Estimated by a model fitted to DFT

[ML-predicted r2SCAN+rVV10] Im-3m Mo(100) on Fm-3m PbSe(111) (remark: this method failed a lab check: work of separation): work of separation = 2.8 J/m²
[ML-predicted r2SCAN+rVV10] bcc W(100) on a tetragonal HfO2(101) substrate (remark: this method failed a lab check: work of separation): work of separation = 2.7 J/m²
[ML-predicted r2SCAN+rVV10] Al(111) bonded to Al-terminated V2AlC(0001) (211 MAX structure) (remark: this method has passed no lab check, and failed one on pairs that react): work of separation = 2.3 J/m²
[ML-predicted r2SCAN+rVV10] L10 MnPt(101) on a fcc Al(100) substrate: work of separation = 3.5 J/m²
[ML-predicted r2SCAN+rVV10] cubic HfN(100) on an orthorhombic ScGe2(001) substrate: work of separation = 2.3 J/m²
[ML-predicted r2SCAN+rVV10] P-6m2 MoC(10-10) on Pm-3m ScPt(110): work of separation = 3.8 J/m²
[ML-predicted r2SCAN+rVV10] cubic RuS2(100) on a tetragonal SrTiN2(001) substrate: work of separation = 0.9 J/m²
[ML-predicted r2SCAN+rVV10] cubic BaNbO3(110) on a cubic Li2Te(111) substrate (remark: this method failed a lab check: work of separation): work of separation = 0.7 J/m²